# ML estimates for real and hypothetical materials (not calculations)

At the ML-DFT-r2SCAN level, Pb<sub>7</sub>RuGaSr<sub>28</sub>O<sub>39</sub> in P-1, No. 2 shows an electron band mass of 12 mₑ.

According to ML-r²SCAN+rVV10, Y<sub>2</sub>LaO<sub>3</sub>F<sub>3</sub> in Pnma, No. 62 has an electron band mass of 5 mₑ.

At the ML-DFT-r2SCAN level, SnPtTe in P2<sub>1</sub>3, No. 198 shows an electron band mass of 0.8 mₑ.

At the ML-DFT-r2SCAN level, NiNa<sub>2</sub>H<sub>6</sub> in Fm-3m, No. 225 shows an electron band mass of 0.5 mₑ.

At the ML-DFT-r2SCAN level, Sm2Ta4MnCuS9 in P31m shows an electron band mass of 1.3 mₑ.

At the ML-HSE06 with spin-orbit coupling where it matters, over all directions level, Sn<sub>3</sub>Cd<sub>2</sub>O<sub>8</sub> in P4<sub>3</sub>32, No. 212 (carriers: electrons) shows an electron band mass of 0.26 mₑ.

According to ML-DFT-r2SCAN, Np<sub>2</sub>BaTl<sub>2</sub>O<sub>7</sub> in I4/mmm, No. 139 has an electron band mass of 10 mₑ.

According to ML-r²SCAN+U, WAlO<sub>4</sub> in C2/m, No. 12 has an electron band mass of 3 mₑ.

According to ML-r²SCAN+U, TiMnSm<sub>2</sub>O<sub>6</sub> in P2<sub>1</sub>/c, No. 14 has an electron band mass of 4 mₑ.

At the ML-r²SCAN+U level, WNa<sub>3</sub>F<sub>8</sub> in C2/c, No. 15 shows an electron band mass of 12 mₑ.

At the ML-r²SCAN+rVV10 level, YAsS<sub>3</sub> in Ama2, No. 40 shows an electron band mass of 0.6 mₑ.

At the ML-r²SCAN+rVV10 level, CuAlCl4 in Pna21 shows an electron band mass of 0.4 mₑ.